# Values estimated by a neural network for materials that may not exist (not first-principles results)

ML-r2SCAN+U run on FeCo2SnAs3O13 (space group P-1) (remark: without LO-TO splitting) finished: highest optical phonon frequency at Γ = 891 cm^-1
ML-r2SCAN with HSE06's shift run on amorphous Al0.52Y0.48O0.6N0.6 (remark: a learned potential made the glass; this method failed a lab check) finished: estimated Tauc band gap = 3.7 eV
ML-r2SCAN+rVV10 run on SrCa2Te3 (space group P-3m1) finished: modulus of rigidity = 26 GPa
ML-G0W0 with spin-orbit coupling run on LaAlBr6 (space group Pnna) finished: estimated band-gap energy = 6.3 eV
ML-r2SCAN+rVV10 run on Tl(0001) on Sn-ended Ti2SnC(0001) (211 MAX structure) (remark: this method failed a lab check) finished: work of interfacial separation per unit area = 1.2 J/m2
ML-r2SCAN and r2SCAN+rVV10 run on Rb(NH3)2I (space group C2/c) finished: high-frequency dielectric constant = 2.7
ML-r2SCAN meta-GGA run on Al in W at 600 K finished: grain-boundary segregation free energy ΔG_seg = -0.6 eV
ML-r2SCAN+U+rVV10 run on V7FeI14Br7F2 (space group C2/m) finished: estimated band-gap energy = 0.1 eV
ML-HSE06 hybrid DFT run on Na2Er2Hg3 (space group I4/mmm) (remark: 4f levels left out) finished: estimated band-gap energy = 0.0 eV
an ML model of a dielectric-dependent hybrid + SOC run on PbTiO3/Ba0.5Pb0.5Zr0.5Ge0.5O3 on LaScO3(001) (remark: this method failed a lab check) finished: barrier height for electrons going from the first layer to the second layer = 1.5 eV
ML-r2SCAN+rVV10 run on amorphous Ge36As9Se55 (remark: a learned potential made the glass) finished: density (d) = 4.5 g/cm³
ML-r2SCAN+rVV10 run on amorphous C65H35 (2.627 g/cc) (remark: a learned potential made the glass) finished: formation energy = 0.3 eV atom⁻¹
ML-r2SCAN meta-GGA run on YNbB4 (space group Pmmm), (100) face finished: surface energy per unit area = 2.8 J/m2
ML-r2SCAN+rVV10 with HSE06 band edges run on GaTe monolayer supported on Ni(111) (remark: this method failed a lab check) finished: electron barrier height = 0.7 eV
ML-r2SCAN meta-GGA run on LaPd (space group Pm-3m), (100) face finished: electron work function = 3.8 eV
an ML model of a learned potential run on amorphous Al74Si14La12 oxide finished: mass per unit volume = 3.4 g/cm³
ML-r2SCAN meta-GGA run on Sr2Pt3PdNa4 (space group P-4m2) finished: modulus of rigidity = 19 GPa
ML-r2SCAN meta-GGA run on BaIn3Sn2 (space group C2/m) finished: modulus of rigidity = 13 GPa
ML-r2SCAN+rVV10 run on GeHgN (space group C2/m) finished: formation energy = 0.1 eV atom⁻¹
ML-r2SCAN+rVV10 run on bilayer TiVS4 (remark: this method failed a lab check) finished: separation work = 0.34 J/m2
ML-r2SCAN meta-GGA run on Hf2Sc3C2N2 (space group P-31m) finished: average linear thermal expansivity at T = 300 K = 6 ×10⁻⁶ K⁻¹
ML-r2SCAN+rVV10 with HSE06 band edges run on film of cubic Na(100) on orthorhombic ScAlN2(100) [wurtzite (11-20)] (remark: this method failed a lab check) finished: electron barrier height = 1.8 eV
ML-r2SCAN meta-GGA run on NbW3 (space group R-3m), (10-11) face finished: electron work function = 3.7 eV
ML-r2SCAN meta-GGA run on strontium metasilicate (space group P-31m), (10-10) face finished: surface energy per unit area = 0.6 J/m2
ML-r2SCAN meta-GGA run on CrPd2Pt9 (space group P4/mmm), (111) surface finished: surface energy per unit area = 1.9 J/m2
ML-r2SCAN meta-GGA run on RbHgAlSe3 (space group P21/c) finished: B0 = 18 GPa
ML-r2SCAN meta-GGA run on Y3Mg2Cr3Cd4S15 (space group C2) finished: formation energy = -1.4 eV atom⁻¹
ML-r2SCAN+rVV10 run on Ba3WN3 (space group Amm2), (010) face finished: electron work function = 2.4 eV
ML-HSE06 hybrid DFT run on Na2Al4Ag2BiO10 (space group Pc) finished: estimated band-gap energy = 0.8 eV
ML-r2SCAN meta-GGA run on Pd5TlSe (space group P4/mmm), (001) face finished: surface energy per unit area = 0.8 J/m2
ML-r2SCAN+rVV10 run on Ge6H5BrO (space group P21/c) finished: mh = 0.9 m₀
ML-r2SCAN meta-GGA run on crystalline Hf3V/a-ZrO2 stack, with 4.5 interfacial O atoms per nm² (remark: a learned potential made the glass) finished: rigid work of separation = 4.0 J/m2